At the ML-r2SCAN+rVV10 with HSE06 band edges level, Pd(111) on MgTiO3(0001) (ilmenite structure) shows a Schottky barrier Φn of 2.8 eV.

At the ML-r2SCAN+rVV10 with HSE06 band edges level, Os(0001) on CaZrO3(001) shows a Schottky barrier Φn of 2.1 eV.

According to ML-r2SCAN+rVV10 with HSE06 band edges, Tl(0001) on LiF(110) has a Schottky barrier Φn of 5.7 eV.

According to ML-r2SCAN+rVV10 with HSE06 band edges, Pb(111) on Sr-terminated SrHfO3(010) has a Schottky barrier Φn of 2.8 eV.